the AlAs/Si1−xGex (x = 0.5625) heterojunction (substrate: AlAs0.875Sb0.125(001)) was studied in ML-HSE06 + SOC (remark: this method failed a lab check), where its VBM of AlAs relative to Si0.4375Ge0.5625 equals -0.90 eV.

Within ML-HSE06 + SOC, the InAs1−xPx (x = 0.4375)/HgxMg1−xSe (x = 0.125) heterojunction (substrate: InP(001)) (remark: this method failed a lab check) is found to have a VBM of InAs0.5625P0.4375 relative to Hg0.125Mg0.875Se of 1.29 eV.

the CdS1−xTex (x = 0.4375)/ZnTe heterojunction (substrate: MgTe(110)) was studied in ML-HSE06 + SOC (remark: this method failed a lab check), where its VBM of CdS0.5625Te0.4375 relative to ZnTe equals -0.43 eV.

the AlAs1−xPx (x = 0.3125)/In0.375Al0.625As0.125P0.875 heterojunction (substrate: GaAs(110)) was studied in ML-HSE06 + SOC (remark: this method failed a lab check), where its VBM of AlAs0.6875P0.3125 relative to In0.375Al0.625As0.125P0.875 equals 0.07 eV.

Within ML-HSE06 + SOC, the Hg0.3125Cd0.4375Mg0.25S/GaP1−xSbx (x = 0.1875) heterojunction (substrate: GaAs0.875Sb0.125(001)) (remark: this method failed a lab check) is found to have a VBM of Hg0.3125Cd0.4375Mg0.25S relative to GaP0.8125Sb0.1875 of -1.29 eV.

Within ML-HSE06 + SOC, the AlP/Al0.25Ga0.75As0.375P0.625 heterojunction (substrate: Zn0.8125Cd0.1875S(110)) (remark: this method failed a lab check) is found to have a VBM of AlP relative to Al0.25Ga0.75As0.375P0.625 of -0.72 eV.

Within ML-HSE06 + SOC, the In0.25Al0.75As0.75P0.25/GaAs1−xPx (x = 0.25) heterojunction (substrate: GaP(001)) (remark: this method failed a lab check) is found to have a VBM of In0.25Al0.75As0.75P0.25 relative to GaAs0.75P0.25 of -0.32 eV.

Within ML-HSE06 + SOC, the AlAs1−xPx (x = 0.8125)/InxAl1−xAs (x = 0.25) heterojunction (substrate: GaP(110)) (remark: this method failed a lab check) is found to have a VBM of AlAs0.1875P0.8125 relative to In0.25Al0.75As of -0.86 eV.

Within ML-HSE06 + SOC, the HgxMg1−xS (x = 0.125)/Zn heterojunction (substrate: GaAs(001)) (remark: this method failed a lab check) is found to have a VBM of Hg0.125Mg0.875S relative to Zn of -1.75 eV.

Within ML-HSE06 + SOC, the InxGa1−xAs (x = 0.125)/In0.75Al0.25As0.0625P0.9375 heterojunction (substrate: GaAs0.6875Sb0.3125(001)) (remark: this method failed a lab check) is found to have a VBM of In0.125Ga0.875As relative to In0.75Al0.25As0.0625P0.9375 of 0.59 eV.

Within ML-HSE06 + SOC, the AlP1−xSbx (x = 0.4375)/AlxGa1−xSb (x = 0.3125) heterojunction (substrate: InAs(001)) (remark: this method failed a lab check) is found to have a VBM of AlP0.5625Sb0.4375 relative to Al0.3125Ga0.6875Sb of -0.52 eV.

Within ML-HSE06 + SOC, InP/In0.25Al0.75As on AlP0.625Sb0.375(001) (remark: this method failed a lab check) is found to have a VBM of InP relative to In0.25Al0.75As of 0.00 eV.